Estimated by a model fitted to DFT

[surrogate HSE06] bixbyite Sc2O3, nearest-neighbour pair of a vacancy left by a missing O atom and a single Sb atom replacing Sc: neutral-state association energy = 1.32 eV
[ML-predicted HSE06] wurtzite AlN, Si in place of one N atom beside Mg replacing an Al atom: pair binding energy at total charge +3 = 2.75 eV
[ML-predicted HSE06] SiGe, ordered as zinc blende (the real alloy is random), nearest-neighbor pair of interstitial H and N substituting for Ge: binding energy evaluated at the conduction band's bottom = 1.11 eV
[ML-HSE06] rutile SnO2 in P42/mnm, As_Sn substitutional defect next to Be occupying one Sn site: binding energy for E_F pinned at the valence band's top = 0.24 eV
[ML-predicted HSE06] diamond, F at an interstitial site as a nearest neighbour of a single Si atom replacing C: binding energy with the Fermi level at the conduction band's bottom = -0.22 eV
[ML-estimated HSE06] 4H-SiC, cobalt on the carbon site paired with a silicon atom occupying a carbon site (remark: shallow levels aren't counted): ε(+1/0) above the valence band maximum = 1.52 eV
[estimated HSE06] germanium, beryllium substituting for germanium next to bismuth on the germanium site: neutral complex dissociation energy = 1.58 eV
[ML-estimated HSE06] monoclinic Ga2O3, nearest-neighbor pair of a C_i interstitial and Fe on the Ga site: binding energy in the neutral charge state = 0.51 eV